Calculated results with some random noise added

According to approximate r2SCAN, the interstitial N atom with charge -1 in ZnTe (zinc-blende) (remark: The final single points moved r2SCAN's barrier by +0.13 eV, so it depends on the k-points, or on which electronic state a run finds) has an energy barrier for diffusion (excluding formation) (in all three dimensions) of 1.06 eV.